Predictions of a model fitted to DFT for known or invented materials (not calculations).

With ML-HSE, we obtain for CsY2CuSe4 (space group Cmcm) an estimated band gap of 1.7 eV.
With ML-r²SCAN, we obtain for trigonal ordered BeSe0.2S0.8 (space group No. 156) a static dielectric constant of 7.